Machine-learning estimates for known or invented materials:

When orthorhombic Ca₂PN₃ in No. 36 is calculated with ML-r²SCAN, the mean lattice thermal conductivity with one isotope of each element at 300 K by the Boltzmann equation in r2SCAN is 9.6 W/(m K).
We ran ML-r²SCAN on monoclinic Hf₂GeIr₃Ru₆ in No. 8 and found that its shear modulus is 124 GPa.
We ran ML-HSEsol on triclinic Zn₃Cd₅In₄Te₆Se₈ in No. 1 and found that its estimated band gap is 1.54 eV.
We ran ML-r²SCAN on the (0 1 2) facet of monoclinic KNaWS₄ in No. 11 and found that its surface energy is 0.15 J/m2.
When the (10-10) facet of hexagonal LiNbMoB₆ in No. 194 is calculated with ML-r²SCAN, the surface energy is 2.74 J/m2.
When BaSrTi₂O₆(110) [I4mm] [perovskite (100)]/CaTe(100) [Fm-3m] is calculated with ML-r2SCAN+rVV10 (remark: this method failed a lab check), the work of separation is 0.89 J/m².
We ran ML-r2SCAN+U on the (3-1-21) facet of rhombohedral V₅RhO₈ in No. 148 and found that its ionization energy is 4.25 eV.
When Pt2Ge on Si(001), with segregated S is calculated with ML-r2SCAN with HSE06 band edges (remark: this method failed a lab check), the electron barrier is 0.49 eV.
When MgZrN2 in I-42d is calculated with ML-r2SCAN+rVV10, the shear modulus is 45.9 GPa.
We ran ML-r2SCAN+U on Pb2CoCuO5 in P21/c and found that its bulk modulus is 69 GPa.
When a Sr-on-Zn substitution in tetragonal Li₂ZnSiTe₄ in No. 121 is calculated with ML-HSE (remark: further charges may be stable), the transition level above valence band (+1/0) is 0.01 eV.
We ran ML-r2SCAN+rVV10 on melt-quenched amorphous Zr-Ta-O (cation ratio Zr:Ta = 50:50) (remark: a learned potential made the glass) and found that its formation energy is -3.33 eV/atom.
When Ti2CuBi2S2O12 in C2/c is calculated with ML-r2SCAN+U, the hole mass is 9.9 m_e.
When amorphous Sr68Ni32 oxynitride with 17% N is calculated with ML-r2SCAN+rVV10 (remark: a learned potential made the glass), the formation energy is -2.19 eV/atom.
When melt-quenched amorphous As-Se-Te-Si-Ga (41 at.% Se, 7 at.% Te, 6 at.% Si and 4 at.% Ga, balance As) is calculated with ML-r2SCAN+D3 (remark: a learned potential made the glass), the formation energy is -0.08 eV/atom.
When N on Te's site in MgCd4Te5 in R3m is calculated with ML-r2SCAN+rVV10 with HSE06 band edges (remark: further charges may be stable), the transition level above valence band (0/-1) is 0.08 eV.